Machine-learning estimates, not calculations

Calculations on Sn on the Si site next to Be on the Si site in 4H-SiC in P63mc, no. 186 with ML-estimated HSE06 (remark: shallow levels aren't counted) yield an E_CBM - E(0/-1) of 2.7 eV. Calculations on Ga-vacancy-assisted migration of Ga-site Lu in GaN (gallium nitride) in P63mc, no. 186 (wurtzite, charge state -3) with estimated r2SCAN yield a migration barrier of 2.46 eV.